- ScGa deposited on CdS(000-1): ML-DFT-r2SCAN interface energy per unit area -1.7 J m-2
- rock-salt NbN(100)/Ba2NF(10-14) Schottky contact: ML-r²SCAN+rVV10 with HSE06 band edges (remark: this method failed a lab check) electron barrier height 0.1 eV
- CoF4Tl2 [C2/m, no. 12]: ML-r²SCAN+U formation energy from the elements -2.1 eV per atom
- Sn(100)–MgO(001) (rock salt structure) interface: ML-r²SCAN+rVV10 with HSE06 band edges electron barrier height 3.9 eV